Estimated by a model fitted to DFT

{"compound": "Si2N2O", "space_group": "Cmc21", "system": "Ru in interstitial configuration in the +3 charge state, orthorhombic", "method": "ML-r2SCAN", "migration energy [eV]": 0.98}
{"compound": "α-quartz SiO2", "system": "B_Si-C_i pair", "method": "estimated HSE06", "charge-conserving binding energy for B_Si(-1) + C_i(-2) → B_Si–C_i(-3) [eV]": -0.95}
{"compound": "cubic Y2O3", "system": "Zr-for-Y substitution paired with a vanadium interstitial defect", "method": "surrogate DFT-HSE06", "remark": "shallow levels aren't counted", "(+/0) level relative to the valence band maximum [eV]": 4.75}
{"compound": "diamond cubic Si", "space_group": "Fd-3m", "system": "Al occupying one Si site as a nearest neighbour of Au at a site normally held by Si", "method": "ML-HSE06", "binding energy at E_F = the conduction band's bottom [eV]": 0.31}
{"compound": "GeO2", "space_group": "P42/mnm", "system": "Co in interstitial configuration carrying total charge +3, rutile", "method": "surrogate HSE06", "kinetic barrier to long-range diffusion [eV]": 2.07}
{"compound": "α-Al2O3", "system": "complex of iron in place of one aluminum atom and a N_i interstitial", "method": "ML-HSE06", "remark": "shallow levels aren't counted", "ε(-1/-2) above the valence band maximum [eV]": 5.02}
{"compound": "BeO", "space_group": "P63mc", "system": "C_Be–V_Be complex in the 0 charge state, wurtzite", "method": "ML-predicted r2SCAN", "migration barrier [eV]": 2.54}
{"compound": "CuAu-I ordered InGaAs2", "system": "Nb on In's site next to Sb on In's site, an ordered alloy", "method": "estimated HSE06", "binding energy (positive if they attract) (Nb_In(0) + Sb_In(+2) → Nb_In–Sb_In(+2)) [eV]": 0.08}
{"compound": "zinc-blende ZnSe", "system": "P_i with charge -1", "method": "ML-r2SCAN", "long-range migration barrier [eV]": 0.81}
{"compound": "3C-SiC", "system": "complex of a vacancy on the Si sublattice and Ge substituting for Si at nearest-neighbour separation", "method": "ML-predicted HSE06", "remark": "shallow levels aren't counted", "transition level above valence band (+1/0) [eV]": 0.06}
{"compound": "monoclinic HfO2", "system": "Na substituting for Hf paired with a Hf vacancy", "method": "surrogate HSE06", "remark": "shallow levels aren't counted", "0/-1 level, VBM-referenced [eV]": 0.98}
{"compound": "monoclinic ZrO2", "system": "complex of substitutional arsenic on the zirconium sublattice and a Hf_Zr substitution", "method": "ML-predicted HSE06", "binding energy evaluated at the conduction band's bottom [eV]": 0.05}
{"compound": "β-Si3N4", "system": "nearest-neighbour pair of an empty Si lattice site and S substituting for N", "method": "ML-predicted HSE06", "binding energy associated with S_N(+1) + v_Si(0) → S_N–v_Si(+1) [eV]": 3.53}
{"compound": "zircon (ZrSiO4)", "system": "Mn_Si-Mo_Si complex", "method": "ML-estimated HSE06", "remark": "shallow levels aren't counted", "transition level above valence band (+3/+2) [eV]": 1.1}
{"compound": "bulk 2H-WSe2", "system": "substitutional Si on the W site in the first coordination shell of Cl occupying one Se site", "method": "surrogate HSE06", "energy lowering upon pairing, Cl_Se(+1) + Si_W(-2) → Cl_Se–Si_W(-1) [eV]": 1.38}
{"compound": "cuprite (Cu2O)", "system": "single Mg atom replacing Cu paired with an interstitial N atom at nearest-neighbour distance", "method": "ML-estimated HSE06", "fixed-charge binding energy (q = +1) [eV]": 0.76}
{"compound": "GaN", "space_group": "P63mc", "system": "interstitial Ru diffusion, wurtzite, charge 0", "method": "ML-estimated r2SCAN", "activation energy for migration [eV]": 1.31}
{"compound": "cubic Sc2O3", "space_group": "Ia-3", "system": "Cl at a site normally held by O and Hf occupying one Sc site on neighbouring sites", "method": "surrogate HSE06", "remark": "shallow levels aren't counted", "ε(+4/+2) measured down from the conduction band edge [eV]": 5.67}
{"compound": "InGaZnO4", "space_group": "P2/m", "system": "Ag_Zn-As_O pair, an ordered alloy", "method": "surrogate HSE06", "remark": "shallow levels aren't counted", "transition level below conduction band (0/-1) [eV]": 0.77}
{"compound": "ZnTe", "space_group": "F-43m", "system": "Si on Te moving with a neighbouring V_Te in the -2 charge state, zinc-blende", "method": "estimated r2SCAN", "migration energy [eV]": 2.1}
{"compound": "wurtzite AlN", "system": "interstitial Li next to interstitial Ni", "method": "ML-HSE06", "remark": "shallow levels aren't counted", "ε(0/-1) above the valence band maximum [eV]": 5.51}
{"compound": "cubic In2O3", "system": "Ga replacing an O atom paired with a Na_i interstitial", "method": "ML-predicted HSE06", "binding energy, neutral complex from neutral partners [eV]": 1.08}
{"compound": "cubic AlAs", "system": "Ag on Al's site next to interstitial Li", "method": "ML-estimated HSE06", "neutral complex dissociation energy [eV]": 2.21}
{"compound": "C", "space_group": "Fd-3m", "system": "N on C's site next to interstitial K", "method": "ML-estimated HSE06", "binding energy when E_F lies at the valence band's top [eV]": -1.07}
{"compound": "β-Ga2O3", "system": "Ag on Ga's site next to Li on Ga's site", "method": "surrogate HSE06", "remark": "shallow levels aren't counted", "-1/-2 level relative to the VBM [eV]": 2.07}
{"compound": "zinc-blende GaP", "system": "Be occupying one Ga site in the first coordination shell of a single Sr atom replacing Ga", "method": "ML-estimated HSE06", "binding energy with pair and constituents neutral [eV]": 0.89}
{"compound": "h-BN", "system": "substitutional Zr on the B sublattice paired with a Be atom at an interstitial site", "method": "ML-predicted HSE06", "remark": "shallow levels aren't counted", "location of ε(+1/-1) above the valence band edge [eV]": 4.61}